- Fe3Ru4TeO13 (space group R3m, #160): ML-r²SCAN electron DOS effective mass 5.0 mₑ